Surrogate-model predictions

film of P63/mmc Er(10-11) on Pnma Ni3B(010); ML-r²SCAN+rVV10; work of separation: 4.38 J/m²
Pmmn Cu3Al(100) on P63/mmc Hf(0001); ML-r²SCAN+rVV10; work of separation: 3.84 J/m²
film of P63/mmc Ta3AlC2(0001) on C2/c ZnSiO3(100); ML-r²SCAN+rVV10 (remark: this method failed a lab check: work of separation); work of separation: 2.55 J/m²
Cmcm HfGe2(001) on P4/mmm TaRu(111); ML-r²SCAN+rVV10; work of separation: 3.73 J/m²
film of Pm-3m Ni3Ge(100) on I4/mcm Mo5Si3(100); ML-r²SCAN+rVV10; work of separation: 5.35 J/m²
I-42d CuInSe2(110) on I4/mmm La2O2Te(101); ML-r²SCAN+rVV10; work of separation: 0.47 J/m²
film of P42/mnm RuO2(100) on P-3m1 HfS2(0001); ML-r²SCAN+rVV10 (remark: this method failed a lab check: work of separation); work of separation: 0.33 J/m²
film of Fd-3m SrPd2(100) on Pm-3m Ni3Ge(100); ML-r²SCAN+rVV10; work of separation: 3.1 J/m²
film of Pm-3n V3Ge(100) on R-3c AlF3(10-14); ML-r²SCAN+rVV10 (remark: this method failed a lab check: work of separation); work of separation: 0.97 J/m²
film of Pm-3n Nb3Ge(100) on Pm-3n Mo3Ga(111); ML-r²SCAN+rVV10; work of separation: 4.68 J/m²
P63/mmc MnAs(10-10) on I222 Ag2BaSnS4(001); ML-r²SCAN+rVV10 (remark: this method failed a lab check: work of separation); work of separation: 0.66 J/m²
film of P-3m1 PdTe2(0001) on Ccce AuSn4(110); ML-r²SCAN+rVV10; work of separation: 0.63 J/m²